## rhombohedral ScTi4V3In4 [R3]
ML-r2SCAN+rVV10 results
net magnetic moment μ: 0.001 μB per atom

## V(110) on B-ended AlB2(10−14) (aluminium diboride structure)
ML-r2SCAN+rVV10 results
remark: this method failed a lab check
work of adhesion W_ad (at most 2γ_metal): 4.69 J/m2

## trigonal Ba3NiPb2O6 [P-3m1]
ML-r2SCAN results
predicted spin-orbit-corrected direct band-gap energy: 1.79 eV

## Y3Ti2Zn9Rh [P-31m]
ML-r2SCAN results
interband ε_2 at 0.5 eV: 82

## Mg2In2Se5 [P-3m1], at 300 K
ML-r2SCAN+rVV10 results
ω at 90% κ_ph accumulation: 89 cm-1

## monoclinic Si10H12F2O2Te [P2_1]
ML-r2SCAN+rVV10 results
energy offset between the first and second valence bands: 0.007 eV

## PtNi5W2 [I4/mmm]
ML-r2SCAN results
bandwidth of hyperbolic dispersion: 0.000 eV

## tetragonal Cd3Ga6Fe5Si4Pd2Pt10 [P4/mmm]
ML-r2SCAN results
resistivity × MFP along the best axis: 16.2 ×10⁻¹⁶ Ω m²

## orthorhombic HgMnCoTe4 [Imma]
ML-r2SCAN results
spin polarization at the Fermi level: 79 %

## monoclinic Ga4Cu18Ni3Pd3 [P2_1/m]
ML-r2SCAN results
ρλ along the worst axis: 15.0 ×10⁻¹⁶ Ω m²

## tetragonal SrLa2MnO [P4/mmm]
ML-r2SCAN+rVV10 results
C_abs/V of a small sphere in water (400–700 nm): 28.0 μm²/μm³

## film of anti-ThCr2Si2-type La2BiO2(103) on tetragonal digallium pentatelluride (100), lattice match 2
ML-r2SCAN+rVV10 results
shortest interatomic distance across the interface: 3.02 Å